Properties predicted by machine learning for real and hypothetical materials.

At the ML-r2SCANh level, InKO₂ (P6₃/mmc) shows a formation energy of -1.82 eV per atom. According to ML-r2SCAN+U, FeLiRb₂Cl₆ (Fm3̄m) has a formation energy of -1.80 eV per atom.